Estimates for ideal, clean interfaces

lead(110) grown on Sr4P2O(101) was studied in estimated r²SCAN+rVV10 (remark: this method failed a lab check: work of separation), where its work of separation (WoS) equals 0.9 J/m^2.